Calculated results with some random noise added

monoclinic hafnium(IV) oxide, Li-S pair (Li_{i}–S_{O}) / approximate hybrid DFT (HSE06) (remark: S_O–Li_i(+7) may not be converged; the host may rearrange around S_O–Li_i(+7); the host may rearrange around S_O(+6); S_O(+6) may not be converged; a level of S_O–Li_i may be missing) / binding energy of the complex for S_{O}^{••••••} + Li_{i}^{•} → (S_{O}–Li_{i})^{•••••••} (energy cost of separating the pair): -1.05 eV
hexagonal gallium mononitride, C-B pair (C_{N}–B_{Ga}) / approximate hybrid DFT (HSE06) / binding energy of the complex for B_{Ga}^{×} + C_{N}^{×} → (B_{Ga}–C_{N})^{×} (energy cost of separating the pair): 0.94 eV